Neural-network predictions for real and hypothetical materials:

We ran ML-HSE06 on CuAlAs4 [No. 7] (remark: without LO-TO splitting) and found that its highest optical phonon frequency at Γ is 364 1/cm.
We ran ML-HSE06 on NaLi4MgCo2H11 [P-1] and found that its estimated bandgap is 2.56 eV.
When the Ba3In2O6(001)/Cu2ZnGeS4(110) interface is calculated with ML-r²SCAN+rVV10 with HSE06 band edges, the band offset VBM(film) − VBM(substrate) is -0.69 eV.
We ran ML-r2SCAN on LaScRh2 [Cmmm] and found that its estimated bandgap is 0.00 eV.
When Pt5Hf4SnS20 [No. 10] is calculated with ML-r²SCAN+rVV10, the G is 23.6 GPa.
When La2Sb2Fe [No. 63] is calculated with ML-r2SCAN, the bulk elastic modulus is 61 GPa.
We ran ML-HSE06 with spin–orbit coupling on Ge/Zn0.5625Cd0.4375S on GaAs(110) (remark: this method failed a lab check) and found that its band offset CBM(second layer) − CBM(first layer) is -0.21 eV.
We ran ML-r²SCAN+rVV10 on HgZnSe2 [Cm] and found that its effective mass (holes) is 0.53 mₑ.
We ran ML-r²SCAN and r²SCAN+rVV10 on La2AgScSe5 [No. 36] and found that its total (electronic + ionic) dielectric constant is 21.7.
We ran ML-r²SCAN+rVV10 with HSE06 band edges on I4/mmm Th2N2Te(103) on P42/mnm TiO2(100) and found that its band offset VBM(film) − VBM(substrate) is 2.76 eV.
When the DyCl3(021)/CaMg2As2(0001) interface, lattice match 2 is calculated with ML-r²SCAN+rVV10 with HSE06 band edges (remark: 4f levels left out), the band offset VBM(film) − VBM(substrate) is -4.46 eV.
We ran ML-r2SCAN on Sr3Ta2Zn2In3Ga6 [No. 99] and found that its free-carrier plasma frequency is 3.37 eV.
We ran ML-r²SCAN+rVV10 on La6ZrGe3Te5 [No. 8] and found that its formation energy is -1.49 eV atom⁻¹.
We ran ML-r2SCAN on largely disordered Al3Ir deposited on ZrO2 (remark: a learned potential made the glass) and found that its work of adhesion Wad for rigid separation is 2.75 J m-2.
We ran ML-r2SCAN on InGa4Ni3Pd6 [No. 107] and found that its G is 45.0 GPa.
We ran ML-r2SCAN on NaCaRuO4 [No. 91] and found that its r2SCAN high-frequency relative permittivity is 4.85.